compound  symmetry  theory  valence spin splitting [meV]
Fr₈O₃Cl₂  C2/m, monoclinic  ML-r2SCAN + SOC  0.00
tungsten molybdenum selenide (W₃MoSe₈)  P3m1, trigonal  ML-r2SCAN + SOC  6.82